{"compound": "zinc indium aluminum oxide (ZnInAlO4)", "space_group": "Cmcm", "system": "Mg_Al center, in the growth that favours it most", "method": "ML-r2SCAN with HSE06 band edges", "remark": "further charges may be stable", "defect formation enthalpy with the Fermi energy at midgap [eV]": 1.01}
{"compound": "La3CuGeS7", "space_group": "P63", "system": "Sb on Ge's site, in the growth that favours it most", "method": "ML-r2SCAN with HSE06 band edges", "remark": "further charges may be stable", "defect formation enthalpy with the Fermi energy at midgap [eV]": 0.61}
{"compound": "ZnCu2SiTe3S", "space_group": "Cm", "system": "Cu_Zn center", "method": "an ML model of the study of a defect (r2SCAN, against HSE06's band edges)", "remark": "further charges may be stable", "defect formation energy for a midgap Fermi level, minimized over the allowed atomic chemical potentials [eV]": -0.30}
{"compound": "copper indium selenide (CuInSe2)", "space_group": "I-42d", "system": "H_i center, in the growth that favours it most", "method": "ML-r2SCAN with HSE06 band edges", "remark": "further charges may be stable", "defect formation enthalpy with the Fermi energy at midgap [eV]": 1.47}
{"compound": "double perovskite NbDySr2O6", "system": "Ti_Nb center, in the growth that favours it most", "method": "ML-r2SCAN with HSE06 band edges", "remark": "further charges may be stable", "defect formation enthalpy with the Fermi energy at midgap [eV]": -0.28}
{"compound": "MgSc2O4", "space_group": "Fd-3m", "system": "interstitial Na", "method": "an ML model of the study of a defect (r2SCAN, against HSE06's band edges)", "remark": "further charges may be stable", "defect formation energy for a midgap Fermi level, minimized over the allowed atomic chemical potentials [eV]": -0.11}
{"compound": "calcium nickel oxide (CaNiO2)", "space_group": "R-3m", "system": "O_i center", "method": "an ML model of the study of a defect (r2SCAN, against HSE06's band edges)", "remark": "further charges may be stable", "defect formation energy for a midgap Fermi level, minimized over the allowed atomic chemical potentials [eV]": 2.52}
{"compound": "Hf2ON2", "space_group": "C2", "system": "V_N center, in the growth that favours it most", "method": "ML-r2SCAN with HSE06 band edges", "remark": "further charges may be stable", "defect formation enthalpy with the Fermi energy at midgap [eV]": 1.19}